Surrogate-model predictions

Hf5Ge3(0001)/ZrSe2(0001) stack | ML-estimated r2SCAN+rVV10 (remark: this method failed a lab check: work of separation) | work of separation W_sep: 1.83 J m⁻²
TiAl(101) on InTaO4(010) (wolframite structure) | ML-estimated r2SCAN+rVV10 (remark: this method failed a lab check: a work of adhesion's change between two substrates) | work of separation W_sep: 2.66 J m⁻²
Bi2Al4O9(001)/La2O2Te(102) stack | ML-estimated r2SCAN+rVV10 | work of separation W_sep: 0.77 J m⁻²
Pd13Te3(100)/cubic PbTiO3(100) stack | ML-estimated r2SCAN+rVV10 (remark: this method failed a lab check: work of separation) | work of separation W_sep: 1.27 J m⁻²
Mo2N(101)/hexagonal BN(0001) stack | ML-estimated r2SCAN+rVV10 (remark: this method failed a lab check: work of separation) | work of separation W_sep: 0.81 J m⁻²
HoHg(110)/Ni3P(110) stack | ML-estimated r2SCAN+rVV10 | work of separation W_sep: 2.69 J m⁻²
NbRu(101)/CaO(100) stack | ML-estimated r2SCAN+rVV10 (remark: this method failed a lab check: work of separation) | work of separation W_sep: 1.29 J m⁻²
CuAlS2(110)/cubic GeTe(110) stack | ML-estimated r2SCAN+rVV10 | work of separation W_sep: 0.37 J m⁻²
Fd-3m La2Zr2O7(110) on Pnma GdGaO3(100) | ML-estimated r2SCAN+rVV10 | work of separation W_sep: 1.3 J m⁻²
SrMnO3(111)/ZnPdF6(01-12) stack | ML-estimated r2SCAN+rVV10 | work of separation W_sep: 1.54 J m⁻²
TeO3(12-32)/La2O2Te(103) stack | ML-estimated r2SCAN+rVV10 | work of separation W_sep: 1.65 J m⁻²
CuS2(100)/Ba4As2O(001) stack | ML-estimated r2SCAN+rVV10 (remark: this method failed a lab check: work of separation) | work of separation W_sep: 0.94 J m⁻²
C2/m NbTe2(10-1) on Pbcn V2C(010) | ML-estimated r2SCAN+rVV10 | work of separation W_sep: 1.9 J m⁻²
Dy(0001)/HfIr3(111) stack | ML-estimated r2SCAN+rVV10 | work of separation W_sep: 4.2 J m⁻²
Hf2Si(101)/SrMg2N2(0001) stack | ML-estimated r2SCAN+rVV10 (remark: this method failed a lab check: work of separation) | work of separation W_sep: 2.11 J m⁻²
RuAl(110)/CoSi2(111) | ML-estimated r2SCAN+rVV10 (remark: this method has passed no lab check, and failed one on pairs that react) | work of separation W_sep: 3.89 J m⁻²
RuAl(110)/TiSi(110) | ML-estimated r2SCAN+rVV10 (remark: this method has passed no lab check, and failed one on pairs that react) | work of separation W_sep: 3.57 J m⁻²
Sc(0001)/N-terminated Ta2N(11−21) | ML-estimated r2SCAN+rVV10 (remark: this method has passed no lab check, and failed one on pairs that react) | work of separation W_sep: 3.73 J m⁻²
Cu(100)/YGe(010) stack | ML-estimated r2SCAN+rVV10 | work of separation W_sep: 2.56 J m⁻²
Pt3Ge(211)/TbHg(110) stack | ML-estimated r2SCAN+rVV10 | work of separation W_sep: 3.32 J m⁻²
Ta2B(101)/NbIr3(110) stack | ML-estimated r2SCAN+rVV10 | work of separation W_sep: 7.27 J m⁻²
AlTi4N3(0001)/LaPb3(111) stack | ML-estimated r2SCAN+rVV10 | work of separation W_sep: 2.73 J m⁻²
P63/mmc Hf(10-10) on P2/c ScNbO4(010) | ML-estimated r2SCAN+rVV10 (remark: this method failed a lab check: work of separation) | work of separation W_sep: 2.38 J m⁻²
FeNi(001)/Ti2O3(11-20) stack | ML-estimated r2SCAN+rVV10 | work of separation W_sep: 2.78 J m⁻²